Neural-network predictions for real and hypothetical materials:

Q: What does an ML model of a dielectric-dependent hybrid + spin-orbit coupling give for CaHfO3/KSb0.5Nb0.5O3 on SrTiO3(001) (remark: this method failed a lab check)?
A: The hole barrier from the first layer into the second is 0.22 eV.

Task: estimate the ML-r2SCAN+U+rVV10 result for SrMo3F20 (P-1).
Answer: estimated band gap 3.57 eV

Task: estimate the ML-r2SCAN+rVV10 result for Mg₂CdBe₂Te₅ (P3̄1m) (300 K).
Answer: isotopically pure lattice thermal conductivity 1.80 W/(m K)

Q: What does ML-hybrid DFT (HSE06) give for YP (yttrium(III) phosphide) (P6₃/mmc)?
A: The estimated band gap is 0.00 eV.